Estimated by a model fitted to DFT

Formula	Symmetry	Case	Functional	Remark	Result
α-quartz SiO2	-	substitutional S on the O sublattice paired with interstitial F	surrogate HSE06	-	binding energy (positive if they attract) (S_O(+1) + F_i(0) → S_O–F_i(+1)) 3.21 eV
tetragonal GeO2	-	Te on O's site next to a vacancy of Ge	ML-predicted HSE06	shallow levels aren't counted	-2/-3 thermodynamic level (from VBM) 3.18 eV
Hf0.5Zr0.5O2 in hafnia's polar orthorhombic form, with Hf and Zr in alternate (001) planes	-	complex of Cd replacing a Hf atom and substitutional N on the O sublattice	estimated HSE06	-	binding energy associated with Cd_Hf(0) + N_O(+5) → Cd_Hf–N_O(+5) 2.67 eV
monoclinic HfO2	-	Be at a Hf site next to an extra, interstitial O atom	ML-HSE06	-	association energy for Be_Hf(-2) + O_i(0) → Be_Hf–O_i(-2) 0.89 eV
silicon	-	manganese interstitial beside a chromium interstitial	ML-predicted HSE06	-	complex binding energy with E_F at mid-gap 0.55 eV
In2O3	-	Te_O–V_O complex [0], bixbyite	ML-estimated r2SCAN	-	hopping barrier for long-range diffusion 3.25 eV
anatase TiO2	-	Sn(i)^0	estimated r2SCAN	-	diffusion barrier 1.02 eV
4H-SiC	-	+1 state of Fe in interstitial configuration	ML-estimated r2SCAN	-	migration enthalpy 2.23 eV
wurtzite GaN	-	interstitial vanadium adjacent to a P-for-N substitution	surrogate DFT-HSE06	-	binding energy (positive means attraction) for neutral pair from neutral constituents 0.41 eV
InGaZnO4	P2/m	calcium replacing a zinc atom paired with tin substituting for indium, an ordered alloy	ML-HSE06	-	binding energy for all-neutral constituents 0.03 eV
germanium	-	Sb at a site normally held by Ge as a nearest neighbour of the K_i defect	estimated HSE06	-	Fermi-level-dependent binding energy at mid-gap -0.25 eV
wurtzite AlN	-	interstitial Co atom in the first coordination shell of the O-on-N substitution	estimated HSE06	shallow levels aren't counted	distance of the 0/-1 level below the conduction band 0.23 eV
monoclinic gallium sesquioxide	-	Cl at the O position paired with an interstitial vanadium atom	ML-estimated HSE06	-	Eb (positive if bound) for neutral pair from neutral constituents 0.04 eV
periclase (MgO)	-	Sb on the Mg sublattice and substitutional B on the Mg site side by side	estimated HSE06	-	binding energy (positive if they attract) (Fermi level at the valence band's top) -0.12 eV
Al2O3	C2/m	+5 state of As_int, θ-phase	estimated r2SCAN	-	migration barrier 2.18 eV
A-La2O3	-	C on O's site next to C on O's site	ML-predicted HSE06	shallow levels aren't counted	ε(0/-1) referenced to the valence band edge 4.06 eV
bulk 2H-MoS2	-	complex of Fe at a Mo site and a F atom at an interstitial site	ML-HSE06	-	binding energy with pair and constituents neutral -0.02 eV
bulk 2H-WSe2	-	Ba_W-H_i pair	estimated HSE06	shallow levels aren't counted	CBM-referenced depth of ε(+1/0) 1.22 eV
zinc-blende ZnSe	-	complex of As replacing a Se atom and Sn in place of one Zn atom	ML-predicted HSE06	-	binding energy with the Fermi level at mid-gap 1.33 eV
CuAu-I ordered InGaAs2	P-4m2	K atom occupying an In site paired with a Te atom occupying an As site, an ordered alloy	surrogate HSE06	-	reaction energy gain for K_In(-2) + Te_As(+1) → K_In–Te_As(-1) 0.73 eV
zinc-blende SiGe	-	nearest-neighbor pair of a Zn_Si substitution and substitutional antimony on the silicon sublattice, an ordered alloy	ML-estimated HSE06	shallow levels aren't counted	(0/-1) level measured from the valence band maximum 0.12 eV
wurtzite ZnO	P63mc	Se-on-O substitution as a nearest neighbour of the Sb_Zn substitutional defect	ML-predicted HSE06	shallow levels aren't counted	energy of the +2/+1 transition above the valence band top 1.62 eV
WS2	P63/mmc	interstitially diffusing Hf in the +2 charge state, bulk 2H	ML-predicted r2SCAN	-	migration barrier 1.71 eV
fluorite CaF2	-	Si at a site normally held by F immediately neighbouring the F monovacancy	estimated HSE06	-	binding energy for Si_F(-2) + v_F(+1) → Si_F–v_F(-1) 2.36 eV
C	-	+1 state of Ru on interstitial sites, diamond-cubic	ML-predicted r2SCAN	-	diffusion barrier 2.08 eV